A fitted model's guesses (not simulated directly).

TiC(100) on ZnSe(100)
functional: ML-r2SCAN+rVV10 with HSE06 band edges
remark: this method failed a lab check
φ$_{Bn}$: 1.65 eV

ScV$_5$Ni$_2$N$_6$(1 0 1) [P4mm, tetragonal]
functional: ML-r2SCAN
surface formation energy: 1.75 J/m²

CaRhIrO$_6$ [P$\bar{3}$1c, trigonal]
functional: ML-HSE06
predicted band-gap energy: 0.36 eV

CaNiAl [Pnma, orthorhombic]
functional: ML-r2SCAN
room-temperature resistivity: 20.5 μΩ·cm